Surrogate-model predictions

crystal	functional	remark	interfacial work of separation [J m⁻²]
P6422 TaSi2(0001) on F-43m InAs(111)A	surrogate r2SCAN+rVV10	this method failed a lab check: work of separation	1.7
orthorhombic PtGe₂(010)/orthorhombic NiGe(101)	surrogate r2SCAN+rVV10	-	2.1
V(110) on B-ended HfB2(0001) (aluminium diboride structure)	surrogate r2SCAN+rVV10	this method has passed no lab check, and failed one on pairs that react	6.7
orthorhombic CrB(111)/orthorhombic ScAlN₂(110) [wurtzite (10-10)]	surrogate r2SCAN+rVV10	this method failed a lab check: work of separation	2.3
bcc Cs(100)/orthorhombic GeS(100)	surrogate r2SCAN+rVV10	this method failed a lab check: work of separation	0.5
CsCl-type TbMg(110)/zinc-blende AgI(110)	surrogate r2SCAN+rVV10	this method failed a lab check: work of separation	1.4
orthorhombic ZrPtGe(001)/trirutile-type MgTa₂O₆(100)	surrogate r2SCAN+rVV10	this method failed a lab check: work of separation	1.2
hexagonal Ta₂AlC(0001)/tetragonal MnF₂(100)	surrogate r2SCAN+rVV10	this method failed a lab check: work of separation	2.2
P63/mmc VP(10-10) on Fm-3m LiH(100)	surrogate r2SCAN+rVV10	this method failed a lab check: work of separation	0.4
TiN(001) in contact with SiC(101̄0) (4H type)	surrogate r2SCAN+rVV10	this method failed its lab check	2.2
I-42d AgInSe2(101) on Fm-3m CaF2(110)	surrogate r2SCAN+rVV10	-	0.3
Fe(110) in contact with B-ended aluminium diboride-type YB₂(0001)	surrogate r2SCAN+rVV10	this method has passed no lab check, and failed one on pairs that react	5.7
orthorhombic IrSi(010)/cubic Co₂MnGa(110)	surrogate r2SCAN+rVV10	-	4
hexagonal Hf(101̄0)/rhombohedral KLuS₂(0001)	surrogate r2SCAN+rVV10	this method failed a lab check: work of separation	0.3
bct In(110)/tetragonal Ni₃P(101)	surrogate r2SCAN+rVV10	-	2.4
Pna21 CdP2(100) on Fm-3m Na2Te(110)	surrogate r2SCAN+rVV10	-	0.6
matlockite-type BaHCl(001)/tetragonal SrAu₂O₄(112)	surrogate r2SCAN+rVV10	-	0.6
P63/mmc Mo2GaC(10-12) on I41md NbP(103)	surrogate r2SCAN+rVV10	-	2.6
rhombohedral B₁₃C₂(0001)/tetragonal NdOBr(001)	surrogate r2SCAN+rVV10	this method failed a lab check: work of separation	0.4
V(110) in contact with B-ended aluminium diboride-type MgB₂(101̄4)	surrogate r2SCAN+rVV10	this method has passed no lab check, and failed one on pairs that react	3.5
Fe2P-type Pd₂Si(112̄1)/β-Co(100)	surrogate r2SCAN+rVV10	-	3.8
P-4m2 CdZnTe2(100) [zincblende (110)] on I4/mmm K2UO4(001)	surrogate r2SCAN+rVV10	-	0.2
body-centered cubic Nb(110)/hexagonal Zr(0001)	surrogate r2SCAN+rVV10	-	4
rhombohedral Bi(0001)/bct In(110)	surrogate r2SCAN+rVV10	-	0.6